{"formula": "amorphous 63MgO–28.1Bi2O3–8.9Ta2O5 (mol%)", "xc": "ML-r2SCAN+rVV10", "remark": "a learned potential made the glass", "per-atom formation energy [eV per atom]": -2.25}
{"formula": "a-As38Sb17Se45", "xc": "ML-r2SCAN+rVV10", "remark": "a learned potential made the glass", "per-atom formation energy [eV per atom]": -0.04}
{"formula": "amorphous 36.1Al2O3–35.4SiO2–28.6ZrO2 (mol%)", "xc": "ML-r2SCAN+rVV10", "remark": "a learned potential made the glass", "per-atom formation energy [eV per atom]": -3.22}
{"formula": "amorphous Ge28Sb40Te19Se13", "xc": "ML-r2SCAN+rVV10", "remark": "a learned potential made the glass", "per-atom formation energy [eV per atom]": 0.06}